Learned estimates of DFT results.

amorphous Sr57Ta43 oxide
functional: ML-r2SCAN+rVV10
remark: a learned potential made the glass
Young's modulus: 64 GPa

P (Cmce), dilute substitutional Be
functional: ML-r2SCAN+rVV10
heat of solution from its element: 0.43 eV